Predictions of a model fitted to DFT for known or invented materials (not calculations).

We ran ML-r2SCAN+rVV10 on C17H10BaF5P4O2 (space group P-1) and found that its cell volume per atom is 12.2 Å3/atom.

When Bi23GaPb2O40 (space group P1) is calculated with ML-r2SCANh, the cell volume per atom is 16.5 Å3/atom.

We ran ML-r2SCAN+rVV10 on Er6CoBr10 (space group P-1) and found that its cell volume per atom is 29.5 Å3/atom.

When MgHfTeO6 (space group Pna2_1) is calculated with ML-r²SCAN, the cell volume per atom is 11.7 Å3/atom.